Approximate values from a learned model for known or invented materials.

We ran ML-r²SCAN+rVV10 on FrNbCl6 [C2/c] and found that its mean electron effective mass is 4 m_e.

We ran ML-r²SCAN+rVV10 on LiMg4AsP2 [C2] and found that its mean electron effective mass is 0.4 m_e.

When K4UTiCu2Cl14 [P-1] is calculated with ML-r²SCAN+U, the mean electron effective mass is 13 m_e.

We ran ML-r²SCAN on CsTlSeO3 [P-3m1] and found that its mean electron effective mass is 0.7 m_e.